Machine-learning estimates, not calculations

estimated HSE06 gives the Fe_i–Pt_Si complex in Si a binding energy (positive if they attract) (Pt_Si(0) + Fe_i(+1) → Pt_Si–Fe_i(+1)) of 0.71 eV.